Learned estimates of DFT results (not first-principles results)

Q: What does ML-r2SCAN with HSE06's shift give for melt-quenched amorphous As10Ge61S29 (remark: a learned potential made the glass; this method failed a lab check)?
A: The predicted Tauc gap is 0.53 eV.

Task: estimate the ML-r2SCAN with HSE06's shift result for melt-quenched amorphous As34Ge42S8Se16 (remark: a learned potential made the glass; this method failed a lab check).
Answer: predicted Tauc gap 0.63 eV

Task: estimate the ML-r2SCAN with HSE06's shift result for melt-quenched amorphous Al0.45Hf0.33Zr0.22OxNy (N/(N+O) = 0.49) (remark: a learned potential made the glass; this method failed a lab check).
Answer: predicted Tauc gap 3.50 eV

Q: What does ML-r2SCAN with HSE06's shift give for amorphous W55Si29Hf16 oxide (remark: a learned potential made the glass; this method failed a lab check)?
A: The predicted Tauc gap is 4.26 eV.

Task: estimate the ML-r2SCAN with HSE06's shift result for melt-quenched amorphous Ba0.59Sr0.41O (remark: a learned potential made the glass; this method failed a lab check).
Answer: predicted Tauc gap 3.41 eV

Q: What does ML-r2SCAN with HSE06's shift give for melt-quenched amorphous Ge9P7S5Te79 (remark: a learned potential made the glass; this method failed a lab check)?
A: The predicted Tauc gap is 0.57 eV.

Q: What does ML-r2SCAN with HSE06's shift give for melt-quenched amorphous Se35Si49Ti16 (remark: a learned potential made the glass; this method failed a lab check)?
A: The predicted Tauc gap is 1.65 eV.

Q: What does ML-r2SCAN with HSE06's shift give for melt-quenched amorphous Ta0.71Al0.19La0.1O2.21 (remark: a learned potential made the glass; this method failed a lab check)?
A: The predicted Tauc gap is 4.81 eV.

Task: estimate the ML-r2SCAN with HSE06's shift result for melt-quenched amorphous Ge55Te45 (remark: a learned potential made the glass; this method failed a lab check).
Answer: predicted Tauc gap 0.33 eV

Q: What does ML-r2SCAN with HSE06's shift give for melt-quenched amorphous Al0.55P0.24Ca0.21O1.635 (remark: a learned potential made the glass; this method failed a lab check)?
A: The predicted Tauc gap is 6.41 eV.

Q: What does ML-r2SCAN with HSE06's shift give for melt-quenched amorphous La0.5B0.28Al0.22O1.5 (remark: a learned potential made the glass; this method failed a lab check)?
A: The predicted Tauc gap is 5.85 eV.

Q: What does ML-r2SCAN with HSE06's shift give for melt-quenched amorphous Ge17Se50Ti33 (remark: a learned potential made the glass; this method failed a lab check)?
A: The predicted Tauc gap is 1.74 eV.

Q: What does ML-r2SCAN with HSE06's shift give for melt-quenched amorphous Al0.53Si0.47OxNy (N/(N+O) = 0.22) (remark: a learned potential made the glass; this method failed a lab check)?
A: The predicted Tauc gap is 5.53 eV.

Task: estimate the ML-r2SCAN with HSE06's shift result for amorphous As36Si31S20Te13 (remark: a learned potential made the glass; this method failed a lab check).
Answer: predicted Tauc gap 1.31 eV

Task: estimate the ML-r2SCAN with HSE06's shift result for melt-quenched amorphous Ge12S27Se61 (remark: a learned potential made the glass; this method failed a lab check).
Answer: predicted Tauc gap 1.82 eV

Q: What does ML-r2SCAN with HSE06's shift give for melt-quenched amorphous Al0.58Si0.27Ti0.15O1.71 (remark: a learned potential made the glass; this method failed a lab check)?
A: The predicted Tauc gap is 4.42 eV.